Learned estimates of DFT results for real and hypothetical materials.

| Crystal | Symmetry | System | Functional | Remark | Result |
|---|---|---|---|---|---|
| Ir2Mo3O12 | P2_13 | - | ML-r2SCAN+U | - | estimated band gap 2.04 eV |
| Rh6Be2Cu | C2/m | - | ML-r2SCAN | - | energy of formation -0.20 eV/atom |
| RuB2/AlN(000-1) contact | - | - | ML-r2SCAN | - | interface energy 2.29 J/m² |
| NiAl7Nb8O31F | Cm | - | ML-HSE06 | - | estimated band gap 3.61 eV |
| single-layer PtTe2/Pd(111) interface | - | - | ML-r2SCAN+rVV10 with HSE06 band edges | this method failed a lab check | electron barrier 1.03 eV |
| Rh | Fm-3m | dilute limit of Mo doping | ML-r2SCAN | - | heat of solution from its element -1.04 eV |
| Li4CuOsO6 | C2 | - | ML-r2SCAN | without LO-TO splitting | top optical phonon 712 cm-1 |
| C5H3AgN6 | P2_1/c | - | ML-r2SCAN+rVV10 | - | energy of formation 0.22 eV/atom |
| Ca4SbPS | Cmcm | paired Sb-on-S and S-on-Sb antisites, charge: 0 | ML-r2SCAN+rVV10 | - | energy to exchange two nearby atoms 1.70 eV |
| V25Ga5Ir12Rh18 | P-42_1m | - | ML-r2SCAN | without LO-TO splitting | top optical phonon 314 cm-1 |
| Ti6Co7Mn16 | Fm-3m | - | ML-r2SCAN | - | plasma frequency 1.71 eV |
| TiSi3O8 | P3_121 | neutral V_O defect, O-rich limit | ML-HSE06 | - | defect formation energy 5.48 eV |
| BaFe2GeSe6 | P-1 | - | ML-r2SCAN | - | shear modulus 13.3 GPa |
| BaZnSnSe4 | P4/nbm | V_Sn defect | ML-HSE06 | further charges may be stable | transition level above valence band (0/-1) 1.70 eV |
| YZnIn11Cu2Se19 | P-1 | - | ML-r2SCAN+rVV10 | - | bulk modulus 45.9 GPa |
| amorphous ZrO2 with a crystalline Zr3Ta metal gate, interfacial oxygen 2 nm⁻² | - | - | ML-r2SCAN | a learned potential made the glass | unrelaxed work of separation 4.14 J/m² |
| Pt2Co3Si | P63/mmc | (10-10) surface | ML-r2SCAN | - | work function 4.95 eV |
| Ca4Ag3Ga | P4/mmm | - | ML-r2SCAN | - | plasma frequency 5.32 eV |
| 4H-SiC–amorphous Ga0.6Be0.4O1.3 interface | - | - | ML-r2SCAN with hybrid band edges | a learned potential made the glass; this method failed a lab check | electron barrier -0.29 eV |
| ZrSn2Se6 | R-3m | - | ML-r2SCAN+rVV10 | - | plasma frequency 0.64 eV |
| K(110) on ZnTiO3(10−14) (ilmenite structure) | - | - | ML-r2SCAN+rVV10 | this method failed a lab check | work of separation 0.84 J/m² |
| BiAl(BO3)2 | R-3c | - | ML-HSE06 | - | estimated band gap 5.19 eV |
| Mn8AlSi15O40 | P1 | - | ML-r2SCAN+U | - | energy of formation -2.82 eV/atom |
| BaS2 | I4/mcm | (110) surface, from the bulk band edges | ML-HSE06 | - | ionization energy 4.35 eV |